# Predictions of a model fitted to DFT for known or invented materials (not simulated directly)

| Compound | Space group | System | Theory | Remark | Result |
|---|---|---|---|---|---|
| Zr3Zn2GaN | Fd-3m, no. 227 | - | ML-r²SCAN | - | estimated electronic band gap 0.0 eV |
| K4Ta3NbO12 | Amm2 | (111) surface, from the bulk band edges | ML-r²SCAN | - | IP 5.5 eV |
| fcc Zn (100)/BaO2 (110) stack | - | - | ML-r²SCAN+rVV10 with HSE06 band edges | this method failed a lab check | Ec − EF at the interface 1.2 eV |
| P-4m2 LaScAs2(001) [zincblende (100)] on Pm-3m YPt3(111) | - | - | ML-r²SCAN+rVV10 | this method failed a lab check | separation work 2.2 J/m2 |
| Ga3Pt/amorphous SiO2 interface | - | - | ML-r²SCAN | a learned potential made the glass | unrelaxed work of adhesion 0.1 J/m2 |
| amorphous (Al2O3)0.53(Ta2O5)0.47 | - | - | ML-r²SCAN+rVV10 | a learned potential made the glass | E 114 GPa |
| amorphous As8Sb52S40 (at.%) | - | - | ML-r²SCAN with HSE06's shift | a learned potential made the glass; this method failed a lab check | estimated Eg (Tauc) 0.7 eV |
| crystalline Sr/amorphous Al2O3 interface, with 2 interfacial O atoms per nm² | - | - | ML-r²SCAN | a learned potential made the glass; this method failed a lab check | effective metal work function 3.2 eV |
| Ca5Mn13 | P-6m2, no. 187 | neutral vacant manganese site, under manganese-rich conditions | ML-r²SCAN | - | formation energy 0.8 eV |
| CaNF | C2/m, no. 12 | vacant fluorine site | ML-r²SCAN with HSE06 band edges | further charges may be stable | acceptor ionization energy (0/1−) 3.0 eV |
| LaCuO2 | P63/mmc | - | ML-HSE | - | high-frequency relative permittivity 4.1 |
| CuInTe2 (001)/Xe (100) stack | - | - | ML-r²SCAN+rVV10 with HSE06 band edges | - | ΔEv (CuInTe2 relative to Xe) 2.5 eV |
| Mg3Ga2O4 | P21/m | - | ML-r²SCAN | - | modulus of rigidity (G) 67 GPa |
| amorphous As32Sb17Se51 (at.%) | - | - | ML-r²SCAN with HSE06's shift | a learned potential made the glass; this method failed a lab check | estimated Eg (Tauc) 1.3 eV |
| Sc4S5Se | C2/m, no. 12 | (001)-oriented surface | ML-r²SCAN+rVV10 | - | WF 6.0 eV |
| LaBi16Sc15O48 | R3, no. 146 | - | ML-HSE | - | estimated electronic band gap 4.2 eV |